{"formula": "C13H14O2", "sg": "P2_1", "xc": "ML-r2SCAN+rVV10", "SOC-corrected cohesive energy [eV/atom]": 5.0}
{"formula": "Ba10SrCa6", "sg": "C2/m", "xc": "ML-r2SCAN", "SOC-corrected cohesive energy [eV/atom]": 2.1}
{"formula": "La4GeBiTe2", "sg": "P2/m", "xc": "ML-r2SCAN+rVV10", "SOC-corrected cohesive energy [eV/atom]": 5.0}
{"formula": "Ca2TiAu3Sn4", "sg": "P-4m2", "xc": "ML-r2SCAN", "SOC-corrected cohesive energy [eV/atom]": 3.7}
{"formula": "Ca2Zn2As4Ir4Pd5", "sg": "P-4m2", "xc": "ML-r2SCAN", "SOC-corrected cohesive energy [eV/atom]": 4.3}
{"formula": "Zr5Sn3Si", "sg": "P63/mcm", "xc": "ML-r2SCAN+rVV10", "SOC-corrected cohesive energy [eV/atom]": 5.6}
{"formula": "Mg3Ir4Al", "sg": "P4/mmm", "xc": "ML-r2SCAN", "SOC-corrected cohesive energy [eV/atom]": 4.8}
{"formula": "Y42In3Fe2P3", "sg": "C2/m", "xc": "ML-r2SCAN", "SOC-corrected cohesive energy [eV/atom]": 4.2}
{"formula": "Ca2Pt3In5", "sg": "Cmc2_1", "xc": "ML-r2SCAN", "SOC-corrected cohesive energy [eV/atom]": 3.8}
{"formula": "Lu2OsB6", "sg": "Pbam", "xc": "ML-r2SCAN", "SOC-corrected cohesive energy [eV/atom]": 6.7}
{"formula": "Mg5V4Ga3Pd8", "sg": "Pc", "xc": "ML-r2SCAN", "SOC-corrected cohesive energy [eV/atom]": 3.9}
{"formula": "Nb4AlGaCo4", "sg": "P4", "xc": "ML-r2SCAN", "SOC-corrected cohesive energy [eV/atom]": 5.3}
{"formula": "NiPt8", "sg": "I4/mmm", "xc": "ML-r2SCAN", "SOC-corrected cohesive energy [eV/atom]": 5.2}
{"formula": "Cs2HgSb4S8", "sg": "P-1", "xc": "ML-r2SCAN+rVV10", "SOC-corrected cohesive energy [eV/atom]": 3.1}
{"formula": "Zn4MnGa", "sg": "C2/m", "xc": "ML-r2SCAN", "SOC-corrected cohesive energy [eV/atom]": 2.0}
{"formula": "Hf15TcAsS26", "sg": "I4/mmm", "xc": "ML-r2SCAN", "SOC-corrected cohesive energy [eV/atom]": 5.7}
{"formula": "Sr3Ca3TeMoO15", "sg": "Amm2", "xc": "ML-r2SCAN", "SOC-corrected cohesive energy [eV/atom]": 5.1}
{"formula": "C9H12ScFO5", "sg": "P-1", "xc": "ML-r2SCAN+rVV10", "SOC-corrected cohesive energy [eV/atom]": 4.9}
{"formula": "Ba8RhN2", "sg": "C2/m", "xc": "ML-r2SCAN+rVV10", "SOC-corrected cohesive energy [eV/atom]": 3.4}
{"formula": "Zr2Pd2Au", "sg": "P4/mbm", "xc": "ML-r2SCAN", "SOC-corrected cohesive energy [eV/atom]": 5.3}
{"formula": "ScZr2Rh5", "sg": "Pbam", "xc": "ML-r2SCAN", "SOC-corrected cohesive energy [eV/atom]": 6.1}
{"formula": "Pd3Pt2Al3", "sg": "Immm", "xc": "ML-r2SCAN", "SOC-corrected cohesive energy [eV/atom]": 5.0}
{"formula": "Ba3Mg3(TeO6)(PO4)2", "sg": "P321", "xc": "ML-r2SCAN", "SOC-corrected cohesive energy [eV/atom]": 5.4}
{"formula": "Ca3Ta5O15", "sg": "P4/mbm", "xc": "ML-r2SCAN", "SOC-corrected cohesive energy [eV/atom]": 7.0}
{"formula": "cubic Laves phase Au2Bi", "xc": "ML-r2SCAN", "SOC-corrected cohesive energy [eV/atom]": 2.9}
{"formula": "Ca2Mg2Bi2P", "sg": "C2/m", "xc": "ML-r2SCAN+rVV10", "SOC-corrected cohesive energy [eV/atom]": 3.0}
{"formula": "HfTiCu3", "sg": "P4/nmm", "xc": "ML-r2SCAN", "SOC-corrected cohesive energy [eV/atom]": 4.6}
{"formula": "K4LuSbO6", "sg": "C2", "xc": "ML-r2SCAN", "SOC-corrected cohesive energy [eV/atom]": 4.4}
{"formula": "La5CoSe4", "sg": "Cm", "xc": "ML-r2SCAN+rVV10", "SOC-corrected cohesive energy [eV/atom]": 5.4}
{"formula": "NaSmTe2", "sg": "R-3m", "xc": "ML-r2SCAN+rVV10", "SOC-corrected cohesive energy [eV/atom]": 4.0}
{"formula": "La3Au2As", "sg": "P-3m1", "xc": "ML-r2SCAN", "SOC-corrected cohesive energy [eV/atom]": 4.7}
{"formula": "CsSn2I5", "sg": "C2/m", "xc": "ML-r2SCAN+rVV10", "SOC-corrected cohesive energy [eV/atom]": 2.4}